Surrogate-model predictions

{"compound": "HfSi2(001)/MgS(100)", "method": "surrogate r2SCAN+rVV10", "remark": "this method failed a lab check: work of separation", "work of separation per unit area [J m⁻²]": 0.9}
{"compound": "PtSb(10-11)/ZrH2(101)", "method": "surrogate r2SCAN+rVV10", "work of separation per unit area [J m⁻²]": 2.2}
{"compound": "I4/m Ti5Se4(110) on P4/n SrBr2(100)", "method": "surrogate r2SCAN+rVV10", "remark": "this method failed a lab check: work of separation", "work of separation per unit area [J m⁻²]": 0.5}
{"compound": "ThOS(001)/PrOCl(001)", "method": "surrogate r2SCAN+rVV10", "work of separation per unit area [J m⁻²]": 1}
{"compound": "Pm-3m PdCu3(110) on P6/mmm LaCu2(0001)", "method": "surrogate r2SCAN+rVV10", "work of separation per unit area [J m⁻²]": 3.5}
{"compound": "Mo-terminated A15-type Mo3Si(001) with a CuZn(110) overlayer", "method": "surrogate r2SCAN+rVV10", "remark": "this method has passed no lab check, and failed one on pairs that react", "interface separation energy [J m⁻²]": 3.1}
{"compound": "Bi2Te2S(0001)/Bi2Te3(0001)", "method": "surrogate r2SCAN+rVV10", "work of separation per unit area [J m⁻²]": 0.3}
{"compound": "Pm-3m CoAl(100) on P63/mmc PtSn(10-11)", "method": "surrogate r2SCAN+rVV10", "work of separation per unit area [J m⁻²]": 3.8}
{"compound": "Li(110) on Y2Si2O7(111) (thortveitite structure)", "method": "surrogate r2SCAN+rVV10", "remark": "this method failed a lab check: a work of adhesion's change between two substrates", "interface separation energy [J m⁻²]": 1.3}
{"compound": "Cmce KO(010) on Fm-3m NaI(100)", "method": "surrogate r2SCAN+rVV10", "work of separation per unit area [J m⁻²]": 0.4}
{"compound": "WB2(10-12)/Cu(110)", "method": "surrogate r2SCAN+rVV10", "work of separation per unit area [J m⁻²]": 3.3}
{"compound": "YbIn(111)/Re(10-10)", "method": "surrogate r2SCAN+rVV10", "work of separation per unit area [J m⁻²]": 3.2}